crystal  symmetry  system  functional  remark  result
amorphous SiAlOxNy (Si:Al = 83:17, O:N = 50:50)  -  -  ML-r2SCAN+rVV10  a learned potential made the glass  per-atom formation energy -1.95 eV per atom
AgCuPtS2  P2  -  ML-r2SCAN+rVV10  -  bulk modulus K 97 GPa
CdCu2Ge3S8  P3, #143  vacant germanium site, at the defect's most favorable μ limit  ML-r2SCAN+rVV10 with HSE06 band edges  further charges may be stable  midgap formation energy 2.10 eV
a-SiO2/a-HfO2 interface with Ta–Th oxide interlayer (cation ratio 50:50)  -  -  ML-r²SCAN  a learned potential made the glass; this method failed a lab check; the HfO2 is largely crystalline  threshold voltage shift -0.252 V
Pd4S  P-421c  (101) surface  an ML model of the study of adsorption in HSE06 (starting from r2SCAN's structures)  -  S adsorption energy (HSE06) -1.48 eV
Li2AgSb(110) covered by Ti(0001)  -  -  ML-r2SCAN+rVV10 with HSE06 band edges  this method failed a lab check  Ec − EF at the interface 0.61 eV
(10-14) SnMnY2O6 surface  R3, #146  -  ML-r²SCAN  -  E_surf 1.23 J m⁻²
WLaSr3N5  Pna21, #33  diffusion of interstitial strontium, ion charge: 2, path: the easiest  ML-HSE06 on a learned potential's paths  -  diffusion energy barrier 0.46 eV
amorphous Ti53Ge47 oxide  -  -  ML-r2SCAN+rVV10  a learned potential made the glass  dens. 3.89 g/cc
SnMg2SiP4  I-4, #82  praseodymium substitutional on magnesium  ML-HSE  further charges may be stable; 4f levels left out  charge-state transition level (+/0) referenced to the VBM 2.12 eV
CaWO4(001) covered by TaN(11-20) (P-62m)  -  -  ML-r2SCAN+rVV10 with HSE06 band edges  this method failed a lab check  Ec − EF at the interface 2.13 eV
P42/mnm RuO2(110) on F-43m ScPdSb(110)  -  -  ML-r2SCAN+rVV10  this method failed a lab check  work of separation (WoS) 2.45 J m⁻²
(0001) ScLaSb surface  P63mc, #186  -  ML-r²SCAN  -  E_surf 0.99 J m⁻²
Sr3SnO  Pm-3m  interstitial F, in the growth that favours it most  ML-r2SCAN with HSE06 band edges  further charges may be stable  midgap formation energy 1.18 eV
(100) In2CoTe4 surface  I-4, #82  -  ML-r²SCAN  -  E_surf 0.37 J m⁻²
WAgAsO6  P-31c, #163  -  ML-r²SCAN  -  estimated band gap 0.69 eV
Mo(110) on LiTaO3(10−10) (lithium niobate structure)  -  -  ML-r2SCAN+rVV10  this method failed a lab check  interfacial cleavage energy 1.79 J m⁻²
Pm-3m Sr3SnO(100) on Pnma Ru2SiO4(100)  -  -  ML-r2SCAN+rVV10 with HSE06 band edges  this method failed a lab check  Ec − EF at the interface 1.22 eV
(100) Ag3Sr2 surface  Cmcm, #63  -  ML-RPBE  -  *OH adsorption energy ΔE from RPBE -1.73 eV
NdCa3Te2O9  C2/c, #15  Ca_Nd–Nd_Ca double antisite, charge: 0  ML-r²SCAN  -  formation energy of a close antisite pair -0.08 eV
film of Cd(0001) on MoO2(100)  -  -  ML-r2SCAN+rVV10  this method failed a lab check  interfacial cleavage energy 0.81 J m⁻²
MoO2I2 homobilayer  -  -  ML-r2SCAN+rVV10  this method failed a lab check  reversible work of separation per unit interface area 0.256 J m⁻²
Er4GeTe3  Pm-3m  (111) surface  an ML model of the study of adsorption in HSE06 (starting from r2SCAN's structures)  -  F adsorption energy (HSE06) -2.69 eV
amorphous Si0.62Al0.29P0.09O1.9  -  -  ML-r2SCAN+rVV10  a learned potential made the glass  Young's modulus (Y) 73 GPa